Formula; Theory; Remark; Work of separation [J/m²]
Fm-3m PaN(111) on Fm-3m CaTe(100); ML-r²SCAN+rVV10; this method failed a lab check; 1.17
R-3m RbHoO2(10-14) on Pca21 Bi2MoO6(110); ML-r²SCAN+rVV10; this method failed a lab check; 0.89
RbDyO2(0001) (R-3m) covered by Os(0001) (P63/mmc); ML-r²SCAN+rVV10; this method failed a lab check; 0.52
BN(0001) (P63/mmc) covered by KLaS2(0001) (R-3m); ML-r²SCAN+rVV10; this method failed a lab check; 0.20
KCl(100) (Fm-3m) covered by ZnSe(110) (F-43m); ML-r²SCAN+rVV10; this method failed a lab check; 0.19
P-4m2 Si3Ge(112) [diamond structure (110)] on P6/mmm YGa2(11-20); ML-r²SCAN+rVV10; this method failed a lab check; 2.41
Fm-3m Ir2P(100) on Pm-3n V3Si(111); ML-r²SCAN+rVV10; this method failed a lab check; 6.36
P63mc PbI2(0001) [4H polytype] on Fd-3m Si(110); ML-r²SCAN+rVV10; this method failed a lab check; 0.25
ZnGa2O4(100) (Fd-3m) covered by NdTe(100) (Fm-3m); ML-r²SCAN+rVV10; this method failed a lab check; 2.15
Sm2O2S(0001) (P-3m1) covered by RhSi(100) (P213); ML-r²SCAN+rVV10; this method failed a lab check; 1.24
4H SiC(0001)A covered by Ca(110) (Fm-3m); ML-r²SCAN+rVV10; this method failed a lab check; 2.97
P63/mmc Lu(0001) on P21/c PrCuS2(001); ML-r²SCAN+rVV10; this method failed a lab check; 2.45
GaN(110) (F-43m) covered by PdGe(101) (Pnma); ML-r²SCAN+rVV10; this method failed a lab check; 1.77
ZrMo2(111) (Fd-3m) covered by C(110) (Fd-3m); ML-r²SCAN+rVV10; this method failed a lab check; 5.72
Al2O3(11-23) (R-3c) covered by GeTe(11-20) (R3m); ML-r²SCAN+rVV10; this method failed a lab check; 0.71
PdP2O6(210) (Pmna) covered by Ti4O5(001) (I4/m); ML-r²SCAN+rVV10; this method failed a lab check; 2.24
P-3m1 Ni2In3(01-11) on Pm-3m LaPd3(110); ML-r²SCAN+rVV10; this method failed a lab check; 2.71
LaB6(111) (Pm-3m) covered by ZnAs2(100) (P21/c); ML-r²SCAN+rVV10; this method failed a lab check; 0.80
CaGeN2(110) (I-42d) covered by Ti8Se3(001) (C2/m); ML-r²SCAN+rVV10; this method failed a lab check; 2.80
YB4(100) (P4/mbm) covered by NdScO3(100) (Pnma); ML-r²SCAN+rVV10; this method failed a lab check; 1.98
YMg(111) (Pm-3m) covered by In(101) (I4/mmm), fit 2; ML-r²SCAN+rVV10; this method failed a lab check; 2.36
KTaO3(100) (Pm-3m) covered by Bi2TeO5(100) (Aem2); ML-r²SCAN+rVV10; this method failed a lab check; 0.56
AlGaAs2(100) (P-4m2) [zincblende (110)] covered by NdRhO3(001) (Pnma); ML-r²SCAN+rVV10; this method failed a lab check; 2.42
Ia-3 AgSbF6(110) on Pm-3m CsCl(110); ML-r²SCAN+rVV10; this method failed a lab check; 0.44
MgTa2O6(100) (P42/mnm) covered by Nb(100) (Im-3m); ML-r²SCAN+rVV10; this method failed a lab check; 1.94
Sr2ZnN2(001) (I4/mmm) covered by CaTiO3(010) (Pnma); ML-r²SCAN+rVV10; this method failed a lab check; 2.94
I4/mcm CuAl2(110) on Pnma GeSe(001); ML-r²SCAN+rVV10; this method failed a lab check; 0.94
CuBr(110) (F-43m) covered by ZnGeAs2(101) (I-42d); ML-r²SCAN+rVV10; this method failed a lab check; 0.60
I4/mmm Th2N2Te(103) on Fd-3m MgCu2(110); ML-r²SCAN+rVV10; this method failed a lab check; 1.55
Pm-3m YbHg(100) on Cmc21 Ca3Ti2O7(100); ML-r²SCAN+rVV10; this method failed a lab check; 1.82
Pd(100) (Fm-3m) covered by NbN(100) (Fm-3m); ML-r²SCAN+rVV10; this method failed a lab check; 3.05
I4/mmm WSi2(001) on R-3m Sb2Te3(0001); ML-r²SCAN+rVV10; this method failed a lab check; 0.80